Approximate values from a learned model for known or invented materials:

When La<sub>4</sub>Ir<sub>3</sub>Ag intermetallic in Pmm2 is calculated with ML-r²SCAN, the estimated bandgap is 0.0 eV.

We ran ML-r²SCAN on V5Mo6Al in Immm and found that its estimated bandgap is 0.0 eV.

When lithium sulfide (LiS<sub>3</sub>) in R-3m is calculated with ML-r²SCAN+rVV10, the estimated bandgap is 0.6 eV.

We ran ML-r²SCAN on AuRhNi<sub>5</sub>InSc<sub>8</sub> in Cmmm and found that its estimated bandgap is 0.0 eV.